Surrogate-model predictions

rutile (TiO2), (As_Ti + Ni_Ti) complex | ML-predicted HSE06 | binding energy (positive if they attract) (between neutral defects): 2.06 eV
corundum (Al2O3), (Ag_Al + Sn_Al) complex | ML-predicted HSE06 | binding energy (positive if they attract) (Ag_Al(+1) + Sn_Al(+1) → Ag_Al–Sn_Al(+2)): -0.17 eV
cubic Y2O3 [Ia-3, no. 206], (P_O + Si_O) complex | estimated HSE06 | binding energy (positive if they attract) (Fermi level at mid-gap): 3.3 eV
monoclinic ZrO2, (Ba_Zr + Ta_Zr) complex | ML-predicted HSE06 | binding energy (positive if they attract) (between neutral defects): 3.25 eV
hafnon (HfSiO4), (Mo_Hf + P_Si) complex | ML-HSE06 | binding energy (positive if they attract) (Fermi level at the valence band's top): -0.71 eV
cubic ZnS, (F_S + Hf_Zn) complex | surrogate HSE06 | binding energy (positive if they attract) (F_S(-1) + Hf_Zn(0) → F_S–Hf_Zn(-1)): 1.23 eV
alpha-quartz GeO2 [P3121, no. 152], (F_O + Co_i) complex | estimated HSE06 | binding energy (positive if they attract) (F_O(-1) + Co_i(+1) → F_O–Co_i(0)): 1.72 eV
hexagonal La2O3, (Te_O + V_O) complex | surrogate HSE06 | binding energy (positive if they attract) (Te_O(0) + v_O(+2) → Te_O–v_O(+2)): 1.16 eV
monoclinic HfZrO4 [Pc, no. 7], (Be_Hf + Te_O) complex, ordered alloy structure | ML-predicted HSE06 | binding energy (positive if they attract) (Fermi level at the host's own trapped hole's level): 4.13 eV
rutile SnO2, (Al_Sn + Ni_Sn) complex | ML-estimated HSE06 | binding energy (positive if they attract) (Al_Sn(-1) + Ni_Sn(-2) → Al_Sn–Ni_Sn(-3)): -0.69 eV
wurtzite GaN [P63mc], Mo on Ga's site next to interstitial N | ML-HSE06 | binding energy (positive if they attract) (Mo_Ga(+2) + N_i(+1) → Mo_Ga–N_i(+3)): -0.39 eV
ZnO, (C_O + Te_O) complex | ML-estimated HSE06 | binding energy (positive if they attract) (C_O(+1) + Te_O(0) → C_O–Te_O(+1)): 1.32 eV
3C-SiC, (N_C + O_i) complex | ML-predicted HSE06 | binding energy (positive if they attract) (N_C(+1) + O_i(0) → N_C–O_i(+1)): 0.3 eV
diamond (C), (As_C + Li_C) complex | ML-HSE06 | binding energy (positive if they attract) (As_C(+1) + Li_C(0) → As_C–Li_C(+1)): 2.74 eV
cubic CaF2 [Fm-3m, no. 225], (B_Ca + O_F) complex | ML-predicted HSE06 | binding energy (positive if they attract) (B_Ca(+1) + O_F(-1) → B_Ca–O_F(0)): 1.86 eV
alpha-SnO [P4/nmm], S on O's site next to S on O's site | estimated HSE06 | binding energy (positive if they attract) (S_O(0) + S_O(0) + h⁺ → S_O–S_O(+1)): 0.22 eV